Properties predicted by machine learning for real and hypothetical materials (not simulated directly):

Task: estimate the ML-r²SCAN and r²SCAN+rVV10 result for FrH (Fm-3m).
Answer: ε(0) 9.8